ML-HSE06 predicts that a (130)-oriented Ni1 O4 Si2 surface (space group No. 43) (from the bulk band edges) has an ionization energy of 7.23 eV.
ML-r2SCAN with HSE06 band edges gives C in an interstitial position in beta-WO₃ (space group No. 60) (in the growth that favours it most) (remark: further charges may be stable) a formation energy with Fermi level in mid gap of -1.95 eV.
ML-r2SCAN predicts that B5 Li1 S4 Se4 (space group No. 216) has an electronic permittivity of 6.09.
an ML model of a dielectric-dependent hybrid+SOC gives Ba₀.₅Sr₀.₅ZrO₃/SrZrO₃ on LaScO₃(001) (remark: this method failed a lab check) a hole barrier from the first layer into the second of 0.05 eV.
ML-r2SCAN with HSE06 band edges gives TaIr on c-BN(110) (remark: this method failed a lab check) an electron barrier of 3.09 eV.
ML-r2SCAN gives Cu2PdO4 (space group P42/mnm) a shear modulus of 47.6 GPa.
ML-r2SCAN gives LiTlMg6O8 (space group R3m) a static dielectric constant of 14.1.
ML-HSE06 gives Cu2 Se4 Ta1 (space group No. 111) a predicted band gap of 0.00 eV.
ML-r2SCAN predicts that O4 Sr1 U1 (space group No. 166) has a mean electron effective mass of 5.3 m_e.
ML-r2SCAN gives Li2Ho2B2TeO10 (space group P21/c) a static dielectric constant of 10.0.
ML-r2SCAN+U predicts that a (100)-oriented As8 Fe7 O32 Rh1 surface (space group No. 141) has an ionization energy of 7.16 eV.
ML-HSE06 predicts that a F substitutional on O in Na3 O3 Sb1 (space group No. 217) (remark: further charges may be stable) has a transition level above valence band (0/-1) of 2.90 eV.
ML-r2SCAN+rVV10 gives a-Zn₁₅Sn₁₂.₈Mg₁₂Ga₃O₅₇.₂ (remark: a learned potential made the glass) a formation energy of -2.00 eV/atom.
ML-r2SCAN and r2SCAN+rVV10 predicts that Al1 Gd4 Hg2 S11 Si1 (space group No. 14) has an electronic permittivity of 6.84.
ML-r2SCAN+rVV10 gives Nb2 O5 Sn2 (space group No. 12) a formation energy of -2.14 eV/atom.
ML-HSE06 gives Ba1 Ni1 Se1 Te2 Y1 (space group No. 63) a predicted band gap of 0.87 eV.